Output of a DFT surrogate for materials that may not exist (not first-principles results).

1. In$_6$V$_4$CaBa$_7$O$_{26}$ [#1]: ML-r²SCAN+U constant-volume specific heat capacity at 298 K 0.389 J/g·K
2. In2ZrS5 [P-3m1], at 300 K: ML-r²SCAN+rVV10 median phonon MFP for thermal transport 34.0 nm